Estimates, from a fitted model

# ML-estimated band gap [electron volts]; ML-estimated high-frequency relative permittivity; ML-estimated volume per atom [Å³]; ML-estimated Young's modulus [GPa]
Mo2LaErO9, 3.5 4.10 14.26 94
fcc TbH3, 2.5 7.1 9.73 130
Cs2Ca3(P2O7)2, 6.8 2.51 15.79 62
Cd0.9In0.1Cr2Se3.88, 1.2 8.4 22.1 69
Sn1.61Pb1.39O4, 2.3 5.4 15.64 92
CsB2.55Cr0.45O5, 3.4 2.63 13.67 69
DySbSSe0.99Te0.01O, 0.9 10.9 21.6 71
LiGa0.41In0.59Te2, 1.8 6.4 30.7 31.2
CaMg2Al0.8Ga0.2N3, 3.5 4.56 12.53 180
ZnLi2SiSe4, 3.1 5.1 22.5 46.1
GaTlSb2, 0.13 17.8 31.5 58
HgInAsSe, 0.28 11.2 28.0 53
LuCsSe2, 3.1 5.1 31.0 60
BN0.9O0.1, 5.4 3.42 9.09 267
Pd3Cl8, 1.6 5.4 23.5 23.5
Na4.75Cu0.25Co2S5, 1.5 4.24 21.1 37.1